Surrogate-model predictions

{"compound": "Im-3m W(100) on Fm-3m TbAs(100)", "method": "ML-estimated r²SCAN+rVV10", "interface separation energy [J m-2]": 2.77}
{"compound": "TaB2 (10-12) on NdZn (110)", "method": "ML-estimated r²SCAN+rVV10", "interface separation energy [J m-2]": 3.19}
{"compound": "Cc Cu2SiS3(010) on R-3m RbLuSe2(10-14)", "method": "ML-estimated r²SCAN+rVV10", "interface separation energy [J m-2]": 0.54}
{"compound": "Sn (110) on Pb (111)", "method": "ML-estimated r²SCAN+rVV10", "interface separation energy [J m-2]": 1.07}
{"compound": "NbSb2 (001) on TlInSe2 (100)", "method": "ML-estimated r²SCAN+rVV10", "remark": "this method failed a lab check: work of separation", "interface separation energy [J m-2]": 1.26}
{"compound": "SrGa4 (112) on Co2MnSn (100)", "method": "ML-estimated r²SCAN+rVV10", "interface separation energy [J m-2]": 3.15}
{"compound": "AlSb (110) on monoclinic Al2O3 (100)", "method": "ML-estimated r²SCAN+rVV10", "interface separation energy [J m-2]": 0.22}
{"compound": "InTe (111) on PdCu3 (111)", "method": "ML-estimated r²SCAN+rVV10", "interface separation energy [J m-2]": 1.77}
{"compound": "HoRh (100) on CoGa3 (001)", "method": "ML-estimated r²SCAN+rVV10", "interface separation energy [J m-2]": 3.86}
{"compound": "TiO2 (101) [I4_1/amd] on Sm2O2S (0001)", "method": "ML-estimated r²SCAN+rVV10", "interface separation energy [J m-2]": 1.27}
{"compound": "P63/mmc Pm(0001) on Cmcm VB(010)", "method": "ML-estimated r²SCAN+rVV10", "interface separation energy [J m-2]": 3.62}
{"compound": "Co2B (101) on Dy (0001)", "method": "ML-estimated r²SCAN+rVV10", "interface separation energy [J m-2]": 3.93}
{"compound": "Ti3O (0001) on Cu3Al (100)", "method": "ML-estimated r²SCAN+rVV10", "interface separation energy [J m-2]": 3.98}
{"compound": "ScNi2 (100) on In (101)", "method": "ML-estimated r²SCAN+rVV10", "interface separation energy [J m-2]": 2.66}
{"compound": "Fm-3m LuS(100) on Pnma Ca3SiO(100)", "method": "ML-estimated r²SCAN+rVV10", "remark": "this method failed a lab check: work of separation", "interface separation energy [J m-2]": 0.65}
{"compound": "P63/mmc Nb2GaC(0001) on P63/mmc Nb2AlC(0001)", "method": "ML-estimated r²SCAN+rVV10", "interface separation energy [J m-2]": 5.9}